Surrogate-model predictions

wurtzite GaN, P_Ga-V_N pair
functional: ML-estimated HSE06
binding energy (positive if they attract) (between neutral defects): 1.98 eV

cubic InP (space group F-43m, no. 216), Na_In-Na_In pair
functional: ML-predicted HSE06
remark: shallow levels aren't counted
transition level above valence band (0/-1): 0.36 eV

4H-SiC, Ca_Si-Mg_Si pair
functional: surrogate HSE06
remark: shallow levels aren't counted
transition level above valence band (+1/0): 0.22 eV

rutile GeO2, diffusion of interstitial Ga, +3 charge state
functional: surrogate HSE06
migration barrier: 0.29 eV

InGaZnO4 (space group P2/m), Ti on In's site next to W on In's site, an ordered alloy
functional: surrogate HSE06
binding energy (positive if they attract) (Ti_In(+1) + W_In(+1) → Ti_In–W_In(+2)): -0.22 eV

tetragonal SnO, diffusion of interstitial Sb, +3 charge state
functional: ML-estimated r2SCAN
migration barrier: 1.14 eV

beta-Ga2O3, Mn_Ga-Sr_Ga pair
functional: estimated HSE06
binding energy (positive if they attract) (Mn_Ga(+1) + Sr_Ga(0) → Mn_Ga–Sr_Ga(+1)): 0.76 eV

α-quartz SiO2 (space group P3221), Sr on Si's site next to interstitial K
functional: ML-HSE06
remark: shallow levels aren't counted
transition level above valence band (+1/0): 1.87 eV